Machine-learning estimates for possibly hypothetical materials

When glassy Hf₀.₄₆Ge₀.₄₅Al₀.₀₉Ox is calculated with ML-r2SCAN+rVV10 (remark: a learned potential made the glass), the density ρ is 6.5 g cm⁻³.
We ran ML-r2SCAN+rVV10 on glassy Lu₀.₅₇Hf₀.₄₃Ox (remark: a learned potential made the glass) and found that its density ρ is 9.4 g cm⁻³.
When amorphous Nb85Si15 oxynitride with 64% N is calculated with ML-r2SCAN+rVV10 (remark: a learned potential made the glass), the density ρ is 4.8 g cm⁻³.
When glassy Si-B-O-N (cation ratio Si:B = 92:8, N/(N+O) = 0.33) is calculated with ML-r2SCAN+rVV10 (remark: a learned potential made the glass), the density ρ is 2.5 g cm⁻³.
We ran ML-r2SCAN+rVV10 on amorphous Si51Mg49 oxynitride with 39% N (remark: a learned potential made the glass) and found that its density ρ is 2.9 g cm⁻³.
When glassy Y-Hf-O-N (cation ratio Y:Hf = 72:28, N/(N+O) = 0.13) is calculated with ML-r2SCAN+rVV10 (remark: a learned potential made the glass), the density ρ is 6.4 g cm⁻³.
When glassy In₀.₆₇Sn₀.₃Si₀.₀₃Ox is calculated with ML-r2SCAN+rVV10 (remark: a learned potential made the glass), the density ρ is 6.7 g cm⁻³.
When amorphous P32Ge6Te48S14 is calculated with ML-r2SCAN+rVV10 (remark: a learned potential made the glass), the density ρ is 4.5 g cm⁻³.